K2La6NpNb3PbO21 in Fm-3m was studied in ML-r2SCAN+rVV10, where its estimated smallest direct gap including spin–orbit coupling (SOC) equals 1.10 eV.

Within ML-hybrid DFT (HSE06), NaBaIrH6 in Fmm2 is found to have an estimated smallest direct gap including spin–orbit coupling (SOC) of 4.13 eV.

Within ML-hybrid DFT (HSE06), SrCaLa2Te2As2 in P-1 is found to have an estimated smallest direct gap including spin–orbit coupling (SOC) of 1.26 eV.

Within ML-GW (G₀W₀@r2SCAN), ZnNb2O3(PO4)2 in C2/c is found to have an estimated smallest direct gap including spin–orbit coupling (SOC) of 5.29 eV.

Within ML-GW (G₀W₀@r2SCAN), Ba2MgO3 in Cmc21 is found to have an estimated smallest direct gap including spin–orbit coupling (SOC) of 5.29 eV.

WBaSeS3 in P3m1 was studied in ML-GW (G₀W₀@r2SCAN), where its estimated smallest direct gap including spin–orbit coupling (SOC) equals 2.33 eV.

Ba7Ca4CdTe12 in Cm was studied in ML-hybrid DFT (HSE06), where its estimated smallest direct gap including spin–orbit coupling (SOC) equals 2.02 eV.

Within ML-hybrid DFT (HSE06), Ca2MgIn4Sb2Se12 in P-4 is found to have an estimated smallest direct gap including spin–orbit coupling (SOC) of 2.12 eV.